Learned estimates of DFT results (not first-principles results):

[ML-r2SCAN with HSE06's shift] amorphous La19.3Hf7.9Ta6.8Al1.8O64.3 (remark: a learned potential made the glass; this method failed a lab check): predicted Tauc gap = 5.20 eV
[ML-r2SCAN with HSE06's shift] amorphous Ge26Si13Se48Te13 (remark: a learned potential made the glass; this method failed a lab check): predicted Tauc gap = 1.22 eV
[ML-r2SCAN with HSE06's shift] amorphous germanium-silicon-phosphorus-selenium (18 at.% Ge, 14 at.% Si, 5 at.% P and 63 at.% Se) (remark: a learned potential made the glass; this method failed a lab check): predicted Tauc gap = 1.71 eV
[ML-r2SCAN with HSE06's shift] melt-quenched amorphous ZrO2-Y2O3-La2O3 (molar ratio 78.8:10.9:10.3) (remark: a learned potential made the glass; this method failed a lab check): predicted Tauc gap = 5.20 eV
[ML-r2SCAN with HSE06's shift] amorphous Zr82Ti18 oxide (remark: a learned potential made the glass; this method failed a lab check): predicted Tauc gap = 4.44 eV
[ML-r2SCAN with HSE06's shift] amorphous Ti29.6La4.4O65.9 (remark: a learned potential made the glass; this method failed a lab check): predicted Tauc gap = 4.09 eV
[ML-r2SCAN with HSE06's shift] amorphous Zr26.7La8O65.3 (remark: a learned potential made the glass; this method failed a lab check): predicted Tauc gap = 5.16 eV
[ML-r2SCAN with HSE06's shift] amorphous La20.4Hf7.7Ta5.1Bi3.3O63.6 (remark: a learned potential made the glass; this method failed a lab check): predicted Tauc gap = 4.39 eV
[ML-r2SCAN with HSE06's shift] amorphous B64Y27La9 oxynitride with 40% N (remark: a learned potential made the glass; this method failed a lab check): predicted Tauc gap = 4.41 eV
[ML-r2SCAN with HSE06's shift] amorphous Si63P24Zr13 oxide (remark: a learned potential made the glass; this method failed a lab check): predicted Tauc gap = 6.12 eV
[ML-r2SCAN with HSE06's shift] amorphous Ge29.8Ba5.3O64.9 (remark: a learned potential made the glass; this method failed a lab check): predicted Tauc gap = 4.46 eV
[ML-r2SCAN with HSE06's shift] amorphous Hf12.1Zr11.2Nb7.3Ta1.3O68.1 (remark: a learned potential made the glass; this method failed a lab check): predicted Tauc gap = 4.43 eV
[ML-r2SCAN with HSE06's shift] amorphous Ge26In35Te39 (remark: a learned potential made the glass; this method failed a lab check): predicted Tauc gap = 0.28 eV
[ML-r2SCAN with HSE06's shift] amorphous Nb16.9Ti8Ta4.8O70.3 (remark: a learned potential made the glass; this method failed a lab check): predicted Tauc gap = 4.15 eV
[ML-r2SCAN with HSE06's shift] amorphous indium-germanium-tellurium (20 at.% In, 16 at.% Ge and 64 at.% Te) (remark: a learned potential made the glass; this method failed a lab check): predicted Tauc gap = 0.65 eV
[ML-r2SCAN with HSE06's shift] amorphous Se45Te55 (remark: a learned potential made the glass; this method failed a lab check): predicted Tauc gap = 0.65 eV
[ML-r2SCAN with HSE06's shift] amorphous germanium-antimony-selenium (12 at.% Ge, 16 at.% Sb and 72 at.% Se) (remark: a learned potential made the glass; this method failed a lab check): predicted Tauc gap = 1.51 eV
[ML-r2SCAN with HSE06's shift] amorphous Hf49Sr29Ba17Si5 oxide (remark: a learned potential made the glass; this method failed a lab check): predicted Tauc gap = 5.34 eV
[ML-r2SCAN with HSE06's shift] amorphous Ge9In26Te65 (remark: a learned potential made the glass; this method failed a lab check): predicted Tauc gap = 0.74 eV
[ML-r2SCAN with HSE06's shift] amorphous Sn83B17 oxide (remark: a learned potential made the glass; this method failed a lab check): predicted Tauc gap = 2.46 eV
[ML-r2SCAN with HSE06's shift] amorphous Pb23.6P15.1O61.3 (remark: a learned potential made the glass; this method failed a lab check): predicted Tauc gap = 3.79 eV
[ML-r2SCAN with HSE06's shift] amorphous P32Sb10Se58 (remark: a learned potential made the glass; this method failed a lab check): predicted Tauc gap = 1.61 eV
[ML-r2SCAN with HSE06's shift] amorphous Ga39S26Te35 (remark: a learned potential made the glass; this method failed a lab check): predicted Tauc gap = 1.19 eV
[ML-r2SCAN with HSE06's shift] amorphous Si28.8Al9.6B3.3O21N37.3 (remark: a learned potential made the glass; this method failed a lab check): predicted Tauc gap = 4.89 eV
[ML-r2SCAN with HSE06's shift] amorphous silicon-selenium-sulfur (14 at.% Si, 68 at.% Se and 18 at.% S) (remark: a learned potential made the glass; this method failed a lab check): predicted Tauc gap = 1.70 eV
[ML-r2SCAN with HSE06's shift] amorphous Sn26.9Al7.9Pb2.6O51.3N11.3 (remark: a learned potential made the glass; this method failed a lab check): predicted Tauc gap = 2.47 eV
[ML-r2SCAN with HSE06's shift] amorphous La69Sc23Ti8 oxide (remark: a learned potential made the glass; this method failed a lab check): predicted Tauc gap = 4.79 eV
[ML-r2SCAN with HSE06's shift] amorphous Ca17.2Ti10.5Ta9.7O62.5 (remark: a learned potential made the glass; this method failed a lab check): predicted Tauc gap = 4.62 eV
[ML-r2SCAN with HSE06's shift] amorphous germanium-arsenic-tellurium-sulfur (28 at.% Ge, 8 at.% As, 16 at.% Te and 48 at.% S) (remark: a learned potential made the glass; this method failed a lab check): predicted Tauc gap = 1.35 eV
[ML-r2SCAN with HSE06's shift] amorphous germanium-antimony-tellurium (21 at.% Ge, 32 at.% Sb and 47 at.% Te) (remark: a learned potential made the glass; this method failed a lab check): predicted Tauc gap = 0.44 eV
[ML-r2SCAN with HSE06's shift] amorphous Si57B43 oxynitride with 60% N (remark: a learned potential made the glass; this method failed a lab check): predicted Tauc gap = 4.77 eV
[ML-r2SCAN with HSE06's shift] amorphous germanium-antimony-selenium (21 at.% Ge, 66 at.% Sb and 13 at.% Se) (remark: a learned potential made the glass; this method failed a lab check): predicted Tauc gap = 0.27 eV